Learned estimates of DFT results for possibly hypothetical materials

* HoPm6Ge3PO19 (P21/c): ML-HSE06 static dielectric constant 16.2
* BaYHO2 (P4/mmm): ML-r2SCAN and HSE06 static dielectric constant 30.0
* In2PuCl6 (P-3m1): ML-r2SCAN+U and HSE06 static dielectric constant 17.8
* BaSrIn2Se5 (I4/mcm): ML-r2SCANh static dielectric constant 17.9
* NaB3Se5 (Pna21): ML-r2SCAN static dielectric constant 7.8
* Mg2As2O7 (C2/c): ML-r2SCAN and HSE06 static dielectric constant 7.3
* C7H10I2N2OSe (P-1): ML-r2SCAN static dielectric constant 5.73
* Ga2CaI8 (C2/m): ML-r2SCAN and r2SCAN+rVV10 static dielectric constant 6.13
* V10AlNb5Mg8O32 (P1): ML-r2SCAN+U and HSE06 static dielectric constant 11.1
* Sr19O20 (P4/nnc): ML-r2SCAN static dielectric constant 20.9
* Mn6Sr6Ba3S5O10 (I-4): ML-r2SCAN+U, with HSE06's ε∞ static dielectric constant 16.8
* Te4P4SeS2 (P321): ML-r2SCAN and r2SCAN+rVV10 static dielectric constant 22.8